Machine-learning estimates, not calculations

## θ-Al2O3 in C2/m, vacancy of Al next to a vacancy of Al
estimated HSE06 results
binding energy (positive if they attract) (v_Al(-3) + v_Al(-2) → v_Al–v_Al(-5)): -1.39 eV

## wurtzite GaN in #186, indium–tellurium defect pair (InGa–TeN)
ML-predicted HSE06 results
binding energy (positive if they attract) (In_Ga(0) + Te_N(+2) → In_Ga–Te_N(+2)): -0.04 eV